Machine-learning estimates (not simulated directly)

crystal	symmetry	system	method	migration energy barrier [eV]
B4AsP3	#215	B interstitial migration, ion charge: 3, path: the easiest	ML-HSE06 on a learned potential's paths	0.79
Zn5O4S	#82	vacancy-mediated O self-diffusion, ion charge: -2, path: the easiest	ML-r2SCAN on a learned potential's paths	1.59
HfPdSn	#216	Hf interstitial migration, path: the easiest	ML-HSE06 on a learned potential's paths	2.42
Sc4Zr3O12	#2	vacancy-mediated O self-diffusion, ion charge: -2, path: the easiest	ML-r2SCAN on a learned potential's paths	0.74
SiH30C24N2O4	P21	O migration by the vacancy mechanism, charge: -2, path: the easiest	ML-r2SCAN on a learned potential's paths	1.34
Al6O3(PO4)4	C2	O migration by the interstitial mechanism, charge: 1, path: the easiest	ML-r2SCAN on a learned potential's paths	0.99
Na7NbO6	#18	vacancy-mediated Nb self-diffusion, ion charge: 2, path: the easiest	ML-HSE06 on a learned potential's paths	2.19
Bi8S9	#154	vacancy-mediated S self-diffusion, path: the easiest	ML-r2SCAN+rVV10 on a learned potential's paths	0.98
Na2Tl3Bi3Se3S6	#160	vacancy-mediated Se self-diffusion, ion charge: 2, path: the easiest	ML-HSE06 on a learned potential's paths	1.08
Nb2AgC	#156	vacancy-mediated Ag self-diffusion, path: the easiest	ML-r2SCAN on a learned potential's paths	0.36
SrNiO2	#63	O interstitial migration, ion charge: -2, path: the easiest	ML-r2SCAN+U on a learned potential's paths	1.40
Cs3SmSb2	#215	Cs interstitial migration, ion charge: 3, path: the easiest	ML-HSE06 on a learned potential's paths	0.17